Properties predicted by machine learning for known or invented materials.

When LaAs2 (lanthanum arsenide) in No. 14 is calculated with ML-r²SCAN shifted to the HSE06 gap, the birefringence (λ = 589 nm) is 0.72.
We ran ML-r²SCAN+U shifted to the HSE06 gap on K3O10Se2V2 in No. 2 and found that its birefringence (λ = 589 nm) is 0.148.
When NaTlAg2Te2 in P-3m1 is calculated with ML-r²SCAN+rVV10 shifted to the HSE06 gap, the birefringence (λ = 589 nm) is 0.39.
We ran ML-r²SCAN+rVV10 shifted to the HSE06 gap on CH6BeCl3As in Pc and found that its birefringence (λ = 589 nm) is 0.034.
We ran ML-r²SCAN+U shifted to the HSE06 gap on Ba8Ga8O19 in C2/m and found that its birefringence (λ = 589 nm) is 0.026.
We ran ML-r²SCAN+rVV10 shifted to the HSE06 gap on Rb3Tl2I5 (rubidium thallium iodide) in No. 12 and found that its birefringence (λ = 589 nm) is 0.032.
We ran ML-r²SCAN+rVV10 shifted to the HSE06 gap on RbPrS2 (rubidium praseodymium sulfide) in No. 166 and found that its birefringence (λ = 589 nm) is 0.132.
We ran ML-r²SCAN shifted to the HSE06 gap on Bi3Cu3Ge2S9Se3Sn3 in No. 2 and found that its birefringence (λ = 589 nm) is 0.59.
We ran ML-r²SCAN+U on Co3Ge7Na6O20 in No. 2 and found that its birefringence (λ = 589 nm) is 0.041.
When GaMg2N4P in No. 7 is calculated with ML-r²SCAN shifted to the HSE06 gap, the birefringence (λ = 589 nm) is 0.035.
When Ca4N2IBr in R-3m is calculated with ML-r²SCAN+rVV10 shifted to the HSE06 gap, the birefringence (λ = 589 nm) is 0.037.
When CsBeScTe3 (cesium beryllium scandium telluride) in No. 63 is calculated with ML-r²SCAN+rVV10 shifted to the HSE06 gap, the birefringence (λ = 589 nm) is 0.58.